Estimates, from a fitted model

For each compound: ML-estimated elastic constant C44 [GPa]; ML-estimated highest optical phonon frequency [THz]
Fe0.44Ni0.56: 118 8.61
KRbBr2: 4.41 3.46
Cd0.01Al0.99: 29.9 9.53
Ba0.15Sr0.85ClF: 25.9 9.65
Cs6Na2Mo5O19: 13.4 27.7
TlSrF3: 15.8 11.3
DyMgCr11: 69 11.7
Re0.23Ni0.77: 157 7.91